Sn4In4Rb8Se10S5 (space group Pmna, orthorhombic) by ML-r²SCAN+rVV10 -> formation energy from the elements -1.02 eV per atom
LiPr2NbO6 (space group P21/c) by ML-r²SCAN+rVV10 -> formation energy from the elements -3.34 eV per atom
ScIrI (space group P4/nmm) by ML-rev-vdW-DF2 -> formation energy from the elements -0.83 eV per atom
BiMnInO5 (space group Pbam) by ML-r²SCAN+U -> formation energy from the elements -1.71 eV per atom
MgB2S4 (space group C2/c, monoclinic) by ML-HSEsol -> formation energy from the elements -0.74 eV per atom
C7O3 (space group P63mc, hexagonal) by ML-r²SCAN -> formation energy from the elements -0.13 eV per atom
Sc2HfN3 (scandium hafnium nitride) (space group I4/mmm, tetragonal) by ML-r²SCAN -> formation energy from the elements -2.17 eV per atom
AgAlP2S6 (space group Fdd2) by ML-rev-vdW-DF2 -> formation energy from the elements -0.47 eV per atom